Surrogate-model predictions

| compound | functional | remark | interfacial work of separation [J/m2] |
|---|---|---|---|
| Sm(0001) (P6₃/mmc) deposited on ZnS(101̄0) (P6₃mc) [4H polytype] | ML-estimated r²SCAN+rVV10 | this method failed a lab check: work of separation | 2 |
| Cu₃Au(100) (Pm3̄m) deposited on AlB₂(0001) (P6/mmm) | ML-estimated r²SCAN+rVV10 | - | 3.6 |
| Ir₃Si(001) (I4/mcm) deposited on NbIr(110) (P4/mmm) | ML-estimated r²SCAN+rVV10 | - | 5.8 |
| ScAs(100) (Fm3̄m) deposited on Ta₂Se(001) (P4/nmm) | ML-estimated r²SCAN+rVV10 | - | 0.4 |
| Ama2 Sr2GeSe4(100) on F-43m LuNiSb(110) | ML-estimated r²SCAN+rVV10 | - | 1.5 |
| Pm-3m Pd3Sn(110) on Cmcm InVO4(010) | ML-estimated r²SCAN+rVV10 | this method failed a lab check: work of separation | 1.3 |
| SrSn(111) (Cmcm) deposited on NbAs(103) (I4₁md) | ML-estimated r²SCAN+rVV10 | - | 1.3 |
| Hf₃Si₂(100) (P4/mbm) deposited on MgPd(100) (Pm3̄m) | ML-estimated r²SCAN+rVV10 | - | 4.1 |